Machine-learning estimates, not calculations

Cmcm BaPd(010) on top of Pmmn Ag3Sn(100) was studied in estimated r²SCAN+rVV10, where its W_sep equals 1.16 J/m2.
P6/mmm YB2(10-11) on top of Pm-3m Ni3Si(100) was studied in estimated r²SCAN+rVV10, where its W_sep equals 4.15 J/m2.
Within estimated r²SCAN+rVV10, lithium niobate-type LiNbO3(11−20) covered by Ga(010) (remark: this method failed a lab check: a work of adhesion's change between two substrates) is found to have a W_sep of 0.75 J/m2.
Within estimated r²SCAN+rVV10, I4/mmm HfH2(101) on Pnma NdBO3(100) (remark: this method failed a lab check: work of separation) is found to have a W_sep of 1.22 J/m2.
Within estimated r²SCAN+rVV10, P4/nmm SnO(001) on top of Pnma BaCO3(101) is found to have a W_sep of 0.25 J/m2.
I4/m Nb21S8(100) on top of P4/mbm Ta3B2(110) was studied in estimated r²SCAN+rVV10, where its W_sep equals 4.46 J/m2.
Fm-3m NiSi2(110) on top of Pnma NiSi(001) was studied in estimated r²SCAN+rVV10, where its W_sep equals 2.32 J/m2.
Within estimated r²SCAN+rVV10, I41md NbAs(001) on top of Pm-3m TiRe(110) is found to have a W_sep of 4.9 J/m2.
Within estimated r²SCAN+rVV10, Fm-3m Ac(111) on P63/mmc ScTe(10-10) is found to have a W_sep of 1.06 J/m2.
Pnma FeB(210) on P42/ncm AuBr(001) was studied in estimated r²SCAN+rVV10 (remark: this method failed a lab check: work of separation), where its W_sep equals 0.41 J/m2.
Within estimated r²SCAN+rVV10, P63/mmc Sr(10-10) on Cmcm ScGe(010) is found to have a W_sep of 1.19 J/m2.
Pm-3m NbRh3(110) on top of P63/mcm Zr5Ge3(10-10) was studied in estimated r²SCAN+rVV10, where its W_sep equals 4.93 J/m2.
C2/m Ni3Sn4(001) on top of R-3m NaYS2(10-14) was studied in estimated r²SCAN+rVV10 (remark: this method failed a lab check: work of separation), where its W_sep equals 0.73 J/m2.
P63/mmc Pt2B(10-10) on top of P63/mmc Re(0001) was studied in estimated r²SCAN+rVV10, where its W_sep equals 4.49 J/m2.
Within estimated r²SCAN+rVV10, Fm-3m VN(100) on top of P63mc ZnS(10-10) (remark: this method failed a lab check: work of separation) is found to have a W_sep of 0.6 J/m2.
Within estimated r²SCAN+rVV10, I41/amd Mo2N(001) on top of Pnnm Pd2B(010) is found to have a W_sep of 2.73 J/m2.